single-layer MoSSe (S side down) supported on CoSi2(110) by ML-r2SCAN+rVV10 with HSE06 band edges (remark: this method failed a lab check) → n-type Schottky barrier 0.50 eV
monolayer WS2 on Mo(100) by ML-r2SCAN+rVV10 with HSE06 band edges (remark: this method failed a lab check) → n-type Schottky barrier 0.70 eV
single-layer WSSe (S side down) supported on Al(110) by ML-r2SCAN+rVV10 with HSE06 band edges (remark: this method failed a lab check) → n-type Schottky barrier 0.31 eV
single-layer GaTe supported on Ag(110) by ML-r2SCAN+rVV10 with HSE06 band edges (remark: this method failed a lab check) → n-type Schottky barrier 0.39 eV
single-layer GaSe supported on Co(0001) by ML-r2SCAN+rVV10 with HSE06 band edges (remark: this method failed a lab check) → n-type Schottky barrier 0.74 eV
single-layer SnS supported on NbN(100) by ML-r2SCAN+rVV10 with HSE06 band edges (remark: this method failed a lab check) → n-type Schottky barrier 0.53 eV
single-layer SnSe supported on Pb(110) by ML-r2SCAN+rVV10 with HSE06 band edges (remark: this method failed a lab check) → n-type Schottky barrier 0.60 eV
single-layer MoSSe (S side down) supported on Sb(0001) by ML-r2SCAN+rVV10 with HSE06 band edges (remark: this method failed a lab check) → n-type Schottky barrier 0.13 eV
single-layer WSi2N4 supported on Sn(101) by ML-r2SCAN+rVV10 with HSE06 band edges (remark: this method failed a lab check) → n-type Schottky barrier 1.09 eV
single-layer ZrS3 supported on Os(10-10) by ML-r2SCAN+rVV10 with HSE06 band edges (remark: this method failed a lab check) → n-type Schottky barrier 0.19 eV
single-layer GeS supported on Au(100) by ML-r2SCAN+rVV10 with HSE06 band edges (remark: this method failed a lab check) → n-type Schottky barrier 1.09 eV
single-layer InSe supported on NiSi2(110) by ML-r2SCAN+rVV10 with HSE06 band edges (remark: this method failed a lab check) → n-type Schottky barrier 0.52 eV